{"formula": "Zr₈N₂Ga", "sg": "C2/m", "xc": "ML-r²SCAN", "bulk modulus [GPa]": 125}